Rough figures, taken from calculations and perturbed at random

approximate HSE06 run on HfO2 (Pca21), nearest-neighbour configuration of interstitial O and the Ti-on-Hf substitution (remark: Ti_Hf–O_i(-6) may not be converged) finished: energy lowering upon pairing, Ti_Hf(-2) + O_i(-2) + 2 e⁻ → Ti_Hf–O_i(-6) = 0.37 eV